Surrogate-model predictions

Within ML-estimated HSE06, a complex of As at an O site and Ba on the Hf site in monoclinic HfO2 in P21/c is found to have a complex binding energy with E_F at mid-gap of 0.78 eV.